Machine-learning estimates, not calculations

diamond cubic elemental silicon, complex formed by a substitutional As atom and the vanadium interstitial; ML-HSE06 hybrid DFT (remark: shallow levels aren't counted); transition level above valence band (+2/+1): 0.54 eV
4H-carborundum, complex formed by Ga incorporated on the C sublattice and Sn incorporated on the Si sublattice (GaC–SnSi); ML-predicted HSE06 hybrid DFT; binding energy (positive if they attract) (Ga_C(+1) + Sn_Si(0) → Ga_C–Sn_Si(+1)): 0.18 eV